Surrogate-model predictions

{"compound": "hexagonal TiB2(0001) with a cubic Ba3SnO(100) overlayer", "method": "ML-estimated r²SCAN+rVV10", "work per unit area to separate the interface into two free surfaces [J m-2]": 2.33}
{"compound": "rhombohedral LaAlO3(10-11) with a face-centered cubic Rh(100) overlayer", "method": "ML-estimated r²SCAN+rVV10", "remark": "this method failed a lab check: work of separation", "work per unit area to separate the interface into two free surfaces [J m-2]": 1.15}